ML-r²SCAN predicts that Ta$_4$Al$_3$Ir (Pmmm) has an absorption cross section per unit volume of a small sphere in water from 700 to 1350 nm of 4.31 μm²/μm³.

ML-r²SCAN gives Mo$_2$Rh (I4/mmm) an absorption cross section per unit volume of a small sphere in water from 700 to 1350 nm of 2.82 μm²/μm³.

ML-r²SCAN gives YMo$_3$B$_2$ (P6/mmm) an absorption cross section per unit volume of a small sphere in water from 700 to 1350 nm of 4.17 μm²/μm³.

ML-r²SCAN predicts that Ca$_{14}$NbSiNi$_{15}$Ge$_7$ (R$\bar{3}$m) has an absorption cross section per unit volume of a small sphere in water from 700 to 1350 nm of 6.12 μm²/μm³.